Surrogate-model predictions

- ZnO, C atom occupying an O lattice site paired with a Mo atom occupying a Zn lattice site (C_O–Mo_Zn): ML-predicted HSE06 association energy (positive = bound) for C_O[0] + Mo_Zn[2+] → (C_O-Mo_Zn)[2+] 1.61 eV
- zinc-blende GaAs (F-43m), Zn on Ga's site next to interstitial Cu: estimated HSE06 association energy (positive = bound) for Fermi energy at the conduction band edge 0.51 eV
- 2H-WSe2, Zn atom occupying a W lattice site paired with a Cu interstitial (Zn_W–Cu_i): estimated HSE06 association energy (positive = bound) for Zn_W[3-] + Cu_i[+] → (Zn_W-Cu_i)[2-] 1.46 eV
- monoclinic Ga2O3, Sn atom occupying a Ga lattice site paired with a N interstitial (Sn_Ga–N_i): estimated HSE06 association energy (positive = bound) for Sn_Ga[+] + N_i[-] → (Sn_Ga-N_i)[0] 0.62 eV
- GaN, Al atom occupying a Ga lattice site paired with a Ta atom occupying a Ga lattice site (Al_Ga–Ta_Ga): ML-predicted HSE06 association energy (positive = bound) for Al_Ga[0] + Ta_Ga[0] → (Al_Ga-Ta_Ga)[0] 0.03 eV
- 3C-SiC (#216), Si-vacancy-assisted migration of Si-site vanadium, neutral: ML-predicted r2SCAN migration barrier 5.06 eV
- zircon-type HfSiO4 (#141), O-vacancy-assisted migration of O-site As, -1 charge state: ML-estimated HSE06 migration barrier 4.19 eV
- diamond (C), substitutional Co atom paired with a C vacancy (Co_C–V_C): estimated HSE06 association energy (positive = bound) for neutral pair from neutral constituents 8.13 eV
- baddeleyite-type HfO2, Sn atom occupying a Hf lattice site paired with a N interstitial (Sn_Hf–N_i): ML-predicted HSE06 (remark: shallow levels aren't counted) (3-/5-) transition level above the valence band 5.12 eV
- GaSb, Mn_i migration, +2 charge state: estimated r2SCAN migration barrier 0.6 eV
- wurtzite AlN (P63mc), C on N's site next to interstitial N: ML-HSE06 association energy (positive = bound) for C_N[-] + N_i[+] → (C_N-N_i)[0] 2.21 eV
- monoclinic ZrO2, Cd atom occupying a Zr lattice site paired with a W atom occupying a Zr lattice site (Cd_Zr–W_Zr): ML-predicted HSE06 (remark: shallow levels aren't counted) (-/2-) double acceptor level above the valence band 3.97 eV
- α-Al2O3 (R-3c), Mg on Al's site next to interstitial Na: estimated HSE06 (remark: shallow levels aren't counted) (+/0) donor level below the conduction band 7.74 eV
- Si, Ga_i migration, -1 charge state: ML-estimated r2SCAN migration barrier 0.89 eV
- alpha-SnO, F atom occupying an O lattice site paired with a Li interstitial (F_O–Li_i): surrogate HSE06 association energy (positive = bound) for F_O[+] + Li_i[+] → (F_O-Li_i)[2+] -0.18 eV
- ZnSe, Zn-vacancy-assisted migration of Zn-site Si, neutral: ML-estimated HSE06 migration barrier 1.96 eV